All values below are estimates from a machine-learned model of what the named method would give, not calculations or measurements. Some random noise has been added.

In this work, the interface segregation energy for F at an interstitial site placed at the Ca2In-on-Ge(110) interface (remark: an idealized interface) at the estimated DFT (r2SCAN) level is -2.98 eV.
We consider the Sc3Si5/Ge(100) interface with the Cl_i defect (remark: an idealized interface), for which the estimated DFT (r2SCAN) dopant segregation energy is -4.0 eV.
Note on a pair made of the fluorine interstitial and lanthanum at the tin position in rutile SnO2 (P4_2/mnm): binding energy Eb (neutral defects, energy released on pairing) with estimated hybrid DFT (HSE06) is 1.2 eV.
For the binding energy for neutral defects (positive if bound) for a hydrogen–selenium defect pair (H_{O}–Se_{O}) in tetragonal GeO2, the estimated hybrid DFT (HSE06) value is 0.71 eV.
Estimated DFT (r2SCAN) | the Au interstitial at the plane of contact between NbPt2 and Si(111) (remark: an idealized interface) | interface segregation energy (referenced to the dopant inside the semiconductor, negative if the best interface site attracts it) | about -2.0 eV
